Estimates, from a fitted model

Columns: ML-estimated thermal conductivity [W/(m K)]; ML-estimated bulk modulus [GPa]; ML-estimated characteristic Debye temperature [kelvins]
Cu0.68Ag0.3Fe0.2In0.8Te2: 1.3, 38.8, 179
TmRhO3: 4.7, 203, 419
MgHg2Te3: 0.79, 38.6, 147
SiF3: 3.0, 11.1, 221
Zn0.97Mg0.03Te: 7.8, 49.7, 223
Dy3Fe3Bi7: 5.9, 64, 166
Ta6Si2Te4Pd3Se18: 1.7, 41.7, 175
GdRhSb3: 5.5, 92, 237
Ge2Te3: 3.3, 23.8, 149
Sr3ZrSb2Se8: 0.56, 43.3, 216
Mg2SnP2O8: 2.1, 56, 411
Cs3Sn2P5S18 (Cc): 0.8, 15.1, 186
Ca9Mg4Bi9: 1.2, 36.8, 203
DyBP2: 9, 112, 405
LaScFe4BiSb12: 1.4, 90, 284
KY(MoO4)2: 3.1, 61, 321